formula  space group  case  method  remark  result
CaWO₄(112) (I4₁/a) on top of InGaAs₂(100) (P-4m2) [zincblende (110)], lattice match 2  -  -  ML-r²SCAN+rVV10  this method failed a lab check  work of separation per unit area 0.57 J m-2
Cs3KLi4U4Te9O3  P-6m2  -  ML-r²SCAN+rVV10  -  enthalpy of formation -1.65 eV atom⁻¹
MgBa₂TeSe₆  C2/m  H replacing Se  ML-DD-RSH-CAM  further charges may be stable  acceptor ionization energy (0/−1) 0.92 eV
Im-3m W(100) on P-4m2 Si3Ge(112) [diamond structure (110)]  -  -  ML-r²SCAN+rVV10  this method failed a lab check  work of separation per unit area 4.63 J m-2
PtPdBa(110) slab  P2₁3  -  ML-DFT (PBEsol)  -  workfunction 2.41 eV
BiZr₆  P-31m  -  ML-r2SCAN meta-GGA  without LO-TO splitting  highest phonon wavenumber at q = 0 (without LO–TO splitting) 191 cm-1
Tl₃VO₄ (thallium(I) orthovanadate)  I-42m  -  ML-r2SCAN meta-GGA  -  high-frequency dielectric constant ε_∞ 5.17
Ba₄As₂O(110) (I4/mmm) on top of BiS₂(110) (C2/m)  -  -  ML-r²SCAN+rVV10  this method failed a lab check  work of separation per unit area 1.12 J m-2
PtTe(0001) (R-3m) on top of LaSeF(10-10) (P6₃/mmc)  -  -  ML-r²SCAN+rVV10  this method failed a lab check  work of separation per unit area 0.28 J m-2
In₂CdGeAs₄  I-42m  Sb replacing Ge, optimal growth conditions for forming the defect  ML-r²SCAN+rVV10 with HSE06 band edges  further charges may be stable  ΔH_f (E_F = E_VBM + E_g/2) 0.38 eV
PbSnO₃/BaZr₀.₅Ti₀.₅O₃, coherently strained to (001)-oriented KNbO₃  -  -  an ML model of a dielectric-dependent hybrid with spin–orbit coupling  this method failed a lab check  conduction band offset E_c(BaZr₀.₅Ti₀.₅O₃) − E_c(PbSnO₃) 0.44 eV
Co on α-Ga2O3(11-20)  -  -  ML-r2SCAN meta-GGA  -  specific interfacial energy 2.41 J m-2